Machine-learning estimates for known or invented materials:

ML-r2SCAN+rVV10 with HSE06 band edges gives RbAgO (110) grown on NaF (100) a valence offset (film less substrate) of 3.9 eV.
ML-r²SCAN gives C₃₅H₃₈O₅ in P1 a bulk modulus of 10 GPa.